Surrogate-model predictions

compound  functional  remark  interfacial work of separation [J/m²]
Cmcm NbB(001) on I-4 BAsO4(100)  ML-predicted r2SCAN+rVV10  this method failed a lab check: work of separation  2.55
P6/mmm YB2(10-11) on top of C2/m In2Ge2O7(110)  ML-predicted r2SCAN+rVV10  this method failed a lab check: work of separation  2.74
Pm-3m AuZn(111) on top of Pm-3m Ni3Si(111)  ML-predicted r2SCAN+rVV10  -  2.93
P2_1/m HfTe3(001) on top of Pnma Sn2S3(001)  ML-predicted r2SCAN+rVV10  this method failed a lab check: work of separation  0.28
I4/mmm Y2BiO2(103) on top of C2/c LuNbO4(010)  ML-predicted r2SCAN+rVV10  this method failed a lab check: work of separation  1
Pm-3m TmIn3(110) on top of Pm-3m TlCl(110)  ML-predicted r2SCAN+rVV10  this method failed a lab check: work of separation  0.95
P6_3/mmc LiO(0001) on top of P-4m2 Si3Ge(112) [diamond structure (110)]  ML-predicted r2SCAN+rVV10  -  1.2
I4/mmm TiGa3(001) on Im-3m Ir3Ge7(100)  ML-predicted r2SCAN+rVV10  -  2.65